All values below are estimates from a machine-learned model of what the named method would give, not calculations or measurements. Some random noise has been added.

Within the estimated HSE06 approximation, the complex binding energy (sum of the two neutral formation energies minus that of the neutral pair) for a pair of adjacent defects in Si (Fd-3m) comprising Al at an interstitial site and N at a site normally held by Si takes the value 3.1 eV.
Within the estimated HSE06 approximation, the neutral complex binding energy for one Bi atom in place of a host O atom as a nearest neighbour of Ni substituting for Ge in GeO2 (P3121) takes the value about 3.61 eV.
With exchange and correlation described by estimated r2SCAN, the interfacial segregation energy (energy at the preferred interface site, taking the semiconductor interior as zero) for one H atom in an interstitial position sitting between the Ca5Ge3 film and the Ge(001) surface (remark: an idealized interface) is -1.4 eV.
The table lists the estimated r2SCAN segregation energy (best interface site versus semiconductor bulk, negative values favour pile-up) for the Mn_i defect at the interface of SiGe(001) with an overlayer of Y3Si5 (remark: an idealized interface) as -2.54 eV.
Based on estimated r2SCAN+rVV10, the relaxed separation energy per unit area for MoSi2(101) (molybdenum disilicide structure) coated with Bi(0001), with 2.8 atoms/nm² of S at the boundary (remark: this method has passed no lab check, and failed one on pairs that react) is estimated at about 0.6 J/m2.
System: an interface between NbGe2 and Si(001) containing Co at an interstitial site (remark: an idealized interface); functional: estimated r2SCAN; interface segregation energy: -1.75 eV.
The predicted segregation energy (minimum dopant energy over interface sites minus its energy within the semiconductor) for Be at a site normally held by Si at the interface between Sn and Si(111) (remark: an idealized interface), using estimated r2SCAN, is -0.80 eV.
For a complex of one N atom in an interstitial position and the Fe_Si substitutional defect at nearest-neighbour separation in silicon, we find the estimated HSE06 binding energy (drop in energy from two distant neutral defects to one neutral pair) to be about 1.78 eV.
The estimated HSE06 result for the binding energy (separated minus paired, all defects neutral) of W at a site normally held by Si immediately neighbouring N at an interstitial site in SiGe (F-43m) is 2.0 eV.
Based on estimated r2SCAN+rVV10, the work of separation (relaxed, with the impurity staying on whichever surface gives the lower energy) for the interface between Ni(111) and corundum-type Ga2O3(0001) containing 4.7 B atoms per square nanometre (remark: this method failed a lab check: a work of adhesion's change between two substrates) is estimated at 3.0 J/m².
Our estimated r2SCAN estimate of the minimum segregation energy (interface minus semiconductor interior, at the most favourable site) for the Fe_i defect at the interface of Si(001) with an overlayer of NbC (remark: an idealized interface) is -3.1 eV.
The work of separation (relaxed, with the impurity staying on whichever surface gives the lower energy) obtained with estimated r2SCAN+rVV10 for an overlayer of Ni(001) on YF3(111) (β-YF3 structure) with Mg at an areal density of 11.8 nm^-2 at the buried interface (remark: this method failed a lab check: a work of adhesion's change between two substrates) is 0.91 J/m2.
Method: estimated HSE06; property: pair dissociation energy (energy needed to split the neutral pair into isolated neutral defects); structure: a complex of an extra Cu atom between lattice sites and one Mn atom in an interstitial position at nearest-neighbour separation in zinc-blende InP; value: about 0.4 eV.
